Machine-learning estimates, not calculations

We ran ML-predicted HSE06 on In substituting for Ge and a single Cl atom replacing Ge side by side in diamond-cubic Ge (Fd-3m) and found that its pair binding energy (Cl_Ge(+2) + In_Ge(-1) → Cl_Ge–In_Ge(+1)) is 1.46 eV.
When a complex of Ga on the Si site and a Se atom occupying a Si site in 4H-SiC is calculated with ML-predicted HSE06, the complex binding energy for total charge 0 is 0.56 eV.
We ran ML-HSE06 on the Hf-on-Al substitution with one Ca atom in place of a host Al atom as its nearest neighbour in θ-Al2O3 and found that its complex binding energy with E_F at the valence band's top is -0.1 eV.
When a nearest-neighbor pair of a carbon interstitial and chlorine in place of one oxygen atom in ceria (CeO2) (Fm-3m) is calculated with ML-HSE06, the association energy for Cl_O(+1) + C_i(-2) → Cl_O–C_i(-1) is 0.7 eV.
We ran ML-estimated HSE06 on Cu on Hf's site next to In on Hf's site in monoclinic HfO2 and found that its association energy for Cu_Hf(+1) + In_Hf(0) → Cu_Hf–In_Hf(+1) is 0.8 eV.
When the Ta_Al-C_i complex in B3 AlAs is calculated with ML-HSE06, the neutral-state association energy is 1.7 eV.
When the 1NN complex of Lu at a site normally held by Ga with the Ca_Ga substitutional defect in β-Ga2O3 is calculated with surrogate HSE06, the binding energy (positive if they attract) (Ca_Ga(-1) + Lu_Ga(0) → Ca_Ga–Lu_Ga(-1)) is 0.02 eV.
We ran ML-predicted HSE06 on a complex of a B_Al substitution and I on the N site in wurtzite AlN (P63mc) and found that its energy gain upon B_Al(0) + I_N(0) + e⁻ → B_Al–I_N(-1) is 1.86 eV.
When a complex of P on the F sublattice and the Ga_F substitutional defect at nearest-neighbour separation in CaF2 (Fm-3m) is calculated with ML-predicted HSE06, the binding energy, neutral complex from neutral partners is 3.9 eV.
We ran ML-HSE06 on a single Be atom replacing In adjacent to the La-on-In substitution in c-In2O3 and found that its binding energy (positive if they attract) (Be_In(0) + La_In(0) → Be_In–La_In(0)) is 0.58 eV.
When W in interstitial configuration with charge 0 in zinc-blende GaP is calculated with ML-estimated r2SCAN, the migration barrier is 1.22 eV.
We ran estimated HSE06 on Hf on Si's site next to interstitial Cl in diamond cubic Si (Fd-3m) and found that its complex binding energy, Hf_Si(0) + Cl_i(0) → Hf_Si–Cl_i(0) is 0.44 eV.
When the Al_Zn-P_Zn pair in wurtzite ZnO (P63mc) is calculated with ML-HSE06, the binding energy (positive if they attract) (Al_Zn(+1) + P_Zn(+1) → Al_Zn–P_Zn(+2)) is -0.45 eV.
We ran estimated r2SCAN on Br_O bound to a nearest-neighbour O vacancy carrying total charge +3 in GeO2 (P42/mnm) (rutile) and found that its migration barrier is 2.66 eV.
When a complex of one Ag atom in place of a host W atom and one Cl atom in an interstitial position at nearest-neighbour separation in 2H-WSe2 is calculated with estimated HSE06 (remark: shallow levels aren't counted), the location of ε(-1/-2) above the valence band edge is 1.04 eV.
We ran ML-HSE06 on the Zn_Ti-N_i complex in anatase TiO2 (remark: shallow levels aren't counted) and found that its ε(+3/0) above the valence band maximum is 1.9 eV.
We ran ML-estimated HSE06 on a Be_C substitution paired with sodium substituting for carbon in diamond and found that its binding energy (positive if they attract) (Be_C(-1) + Na_C(+1) → Be_C–Na_C(0)) is 6.03 eV.
When diffusing Pt interstitials in charge state +2 in InP (zinc-blende) is calculated with surrogate r2SCAN, the long-range migration barrier is 1.08 eV.
When the interstitial Hf atom, q = +1 in Si3N4 (β-phase) is calculated with surrogate r2SCAN, the hopping barrier for long-range diffusion is 0.96 eV.
When the nearest-neighbour configuration of an empty Sb lattice site and the Ni_i defect in zinc-blende GaSb is calculated with ML-predicted HSE06, the binding energy, neutral complex from neutral partners is 0.77 eV.
When the 1NN complex of Hf occupying one Si site with the As_O substitutional defect in orthorhombic Si2N2O is calculated with ML-predicted HSE06, the reaction energy gain for As_O(0) + Hf_Si(0) → As_O–Hf_Si(0) is 0.29 eV.
We ran estimated HSE06 on Si at a site normally held by B as a nearest neighbour of one K atom in an interstitial position in cubic BN and found that its binding energy (positive if they attract) (between neutral defects) is 1.87 eV.
We ran surrogate r2SCAN on Sr_i, q = +2 in WS2 (P63/mmc) (bulk 2H) and found that its migration barrier is 1.5 eV.
When B on Si's site next to interstitial vanadium (V, which isn't a vacancy) in α-quartz SiO2 (P3221) is calculated with ML-estimated HSE06, the E_bind for B_Si^1- + vanadium_i^0 -> (B_Si–vanadium_i)^1- (isolated defects minus complex) is 0.48 eV.
We ran ML-predicted HSE06 on C on O's site next to Na on Hf's site in hafnon (HfSiO4) and found that its charge-neutral pair binding energy is 7.76 eV.
We ran ML-predicted HSE06 on the Ag-on-Mo substitution directly beside a single Ga atom replacing Mo in 2H-MoS2 (P63/mmc) (remark: shallow levels aren't counted) and found that its position of the -2/-3 level above the VBM is 0.94 eV.
We ran ML-predicted HSE06 on a complex of Mn on the Ga site and interstitial Fe in wurtzite GaN (P63mc) and found that its binding energy of the complex formed via Mn_Ga(+1) + Fe_i(+1) → Mn_Ga–Fe_i(+2) is 0.92 eV.